Approximate values from a learned model for possibly hypothetical materials (not calculations)

ML-HSE06 run on BaBi2S4 (C2221, #20), (110) face, from the bulk band edges finished: valence band maximum below the vacuum level = 5.50 eV